# Predictions of a model fitted to DFT for known or invented materials (not first-principles results)

At the ML-r2SCAN with HSE06's shift level, a-As18P6Se15Te61 (remark: a learned potential made the glass; this method failed a lab check) shows an estimated optical gap E_opt from Tauc extrapolation of 0.67 eV. At the ML-r2SCAN meta-GGA level, Ba2Mg2GeSi [P4mm] shows an estimated band gap E_g of 0.00 eV. At the ML-r2SCAN meta-GGA level, SrSb4O11 [P6322] shows an average linear thermal expansion coefficient at 300 K of 3.8 10⁻⁶/K. At the ML-r2SCAN meta-GGA level, Lu3NbO7 [C2221, No. 20] (remark: without LO-TO splitting) shows an ω_max(Γ) of 883 cm^-1. According to ML-r2SCAN+rVV10, RbGaSe3 [P21/c, No. 14] has a G of 7.4 GPa. At the ML-RPBE level, the (1-11) surface plane of Zr48CoSi15 [P1, No. 1] shows a N adsorption energy (RPBE) of -2.83 eV. At the ML-r2SCAN meta-GGA level, the (111) surface of La3InN [Pm-3m] shows a specific surface energy of 1.09 J/m². At the ML-r2SCAN+rVV10 level, the (10-17) surface plane of NaCd4P3 [R-3m, No. 166] shows a specific surface energy of 0.62 J/m².